ML-HSE06 + SOC predicts that the GaP0.1875As0.8125–Al0.875Ga0.125As0.5625P0.4375 heterointerface, (001) orientation, at the in-plane lattice constant of Al0.25Ga0.75P (remark: this method failed a lab check) has a hole barrier from the first layer into the second of 0.70 eV.
ML-HSE06 + SOC gives the MgTe0.6875S0.3125–gallium antimonide heterointerface, (001) orientation, at the in-plane lattice constant of InP (remark: this method failed a lab check) a hole barrier from the first layer into the second of -1.56 eV.
ML-HSE06 + SOC gives In0.5625Al0.4375As/In0.25Ga0.75As0.3125P0.6875 on GaAs(001) (remark: this method failed a lab check) a hole barrier from the first layer into the second of 0.23 eV.
ML-HSE06 + SOC gives the Ga0.875In0.125As–Ga0.8125Al0.1875As heterointerface, (001) orientation, at the in-plane lattice constant of In0.5Ga0.5P (remark: this method failed a lab check) a hole barrier from the first layer into the second of 0.16 eV.